| crystal | symmetry | method | longitudinal sound velocity v$_{L}$ [km/s] |
|---|---|---|---|
| Sr3Au(BO3)3 | R-3 | ML-DFT-r2SCAN | 4.9 |
| Ca$_{2}$TeIn$_{6}$ | P2$_{1}$3 | ML-DFT-r2SCAN | 3.1 |
| HfAs2 | Pnma | ML-DFT-r2SCAN | 4.8 |
| Mo$_{9}$AlMn$_{9}$ | Fmm2 | ML-DFT-r2SCAN | 5.6 |
| Ru$_{2}$Bi$_{5}$Ga$_{2}$O$_{15}$ | P2$_{1}$ | ML-r²SCAN+rVV10 | 4.6 |
| MgHfPt2 | Pnma | ML-DFT-r2SCAN | 3.9 |
| Zr8ZnMo6Pd | Pmma | ML-DFT-r2SCAN | 5.1 |
| BiInSc$_{7}$CaP$_{2}$ | P$\bar{6}$2m | ML-DFT-r2SCAN | 5.2 |